# Values estimated by a neural network for possibly hypothetical materials (not calculations)

When Be15CrO16 [Cm] is calculated with ML-r2SCAN, the rigidity modulus is 137 GPa.
We ran ML-r2SCAN on CdNiIO$_{6}$ [P-31c] and found that its rigidity modulus is 52 GPa.